A fitted model's guesses.

[ML-r2SCAN] largely disordered AlPt/a-Al₂O₃, with 2 interfacial O atoms per nm² (remark: a learned potential made the glass): unrelaxed work of separation = 2.82 J/m²
[ML-r2SCAN] NbGe₂/CdTe(001) stack: interface energy = 1.20 J/m²
[ML-r2SCAN] W₃Y/a-HfO₂ (remark: a learned potential made the glass; this method failed a lab check): effective work function = 3.38 eV
[ML-r²SCAN+rVV10] (001)-oriented Cu₆NbWTe₈ surface (P-4m2): work function = 4.50 eV
[ML-HSE06] K₇V₇Ga₁₄Co₂O₄₅ (P-1): static dielectric constant = 9.0
[ML-HSE06] (101)-oriented Sc₂GeO₅ surface (Pnma), from the bulk band edges: ionization potential = 7.85 eV
[ML-r²SCAN+rVV10] Mg(ClO₂)₂·6H₂O (P4₂/nmc): formation energy = -1.03 eV per atom
[ML-r²SCAN with HSE06 band edges] YIr/β-Ga₂O₃(010) stack (remark: this method failed a lab check): electron barrier = 0.14 eV
[ML-HSE06+SOC] In0.25Al0.5625Ga0.1875N/GaN on Al0.375Ga0.625N(10−10) (remark: this method failed a lab check): hole barrier from the first layer into the second = -0.11 eV
[ML-r²SCAN+rVV10] cubic InAs(110)/orthorhombic Si₂N₂O(110) junction (remark: this method failed a lab check): work of separation = 0.91 J/m²
[ML-HSE06] Sn₂H₉AsN₄Se₄S (P-1): predicted band gap = 2.44 eV
[ML-r2SCAN] SnAgLiSe2 (R3): mean electron effective mass = 0.45 electron masses
[ML-r²SCAN+rVV10] hexagonal Zr₂InN(0001)/cubic HfN(100) junction (remark: this method failed a lab check): work of separation = 2.89 J/m²
[ML-HSE06+SOC] AlAs/Al0.4375Ga0.5625As0.75P0.25 on In0.5625Ga0.4375P(001) (remark: this method failed a lab check): hole barrier from the first layer into the second = -0.28 eV
[ML-r²SCAN+rVV10] W(110)/K2NiF4-structured Sr₂TiO₄(001) stack (remark: this method failed a lab check): work of separation = 1.38 J/m²
[ML-r²SCAN+U] Sr₃YNi₂O₈ (Amm2): plasma frequency = 2.28 eV
[ML-r²SCAN+rVV10 with HSE06 band edges] Rh(001)/fluorite-structured SrF₂(111) stack: electron barrier = 3.85 eV
[ML-r2SCAN] (100)-oriented Mn₂GeO₅ surface (Pmc2₁): ionization potential = 6.07 eV
[ML-r²SCAN with hybrid band edges] a-Y₀.₉Mg₀.₁O₁.₄₅ gate dielectric on GaN (remark: a learned potential made the glass; this method failed a lab check): electron barrier = 1.35 eV
[ML-r2SCAN] SrCrReO₆ (P312): shear modulus = 45.8 GPa
[ML-HSE06] Ga₄H₁₀BrClO (P2₁/c): predicted band gap = 4.94 eV
[an ML model of a learned potential] amorphous S87La13 oxide: density = 3.20 g/cm³
[ML-r2SCAN] NiGa on AlGaN2(10-10): interface energy = 1.62 J/m²
[ML-r²SCAN, quasi-harmonic to first order] BaSc2Se4 (Pmmn): mean linear thermal expansion at 300 K by r2SCAN = 12.6 10⁻⁶/K
[ML-PBEsol] wadeite-type Rb₂ZrSi₃O₉: predicted band gap = 4.87 eV
[ML-r2SCAN] (100)-oriented OsRhMg₂ surface (P4/mmm): surface energy = 1.85 J/m²
[ML-r²SCAN+rVV10] Ca₁₆GeO₁₇ (P2₁/m): formation energy = -3.14 eV per atom
[ML-r2SCAN] ordered Rb₀.₇₅K₀.₂₅AlF₄ (P-4): predicted band gap = 7.71 eV
[ML-r²SCAN+rVV10] (10-2)-oriented ordered Cs₀.₅K₀.₅Pa₃O₈ surface (P1): ionization potential = 5.53 eV
[ML-HSE06] (21-34)-oriented ordered SrSe₀.₅S₀.₅ surface (R-3m), from the bulk band edges: ionization potential = 5.12 eV
[ML-r2SCAN] MnBi2Se4 (Fd-3m): bulk modulus = 50.9 GPa
[ML-r²SCAN+rVV10 with HSE06 band edges] tetragonal Sr₃SiO₅(100)/tetragonal Sr₂ZnN₂(001): valence offset (film less substrate) = -2.29 eV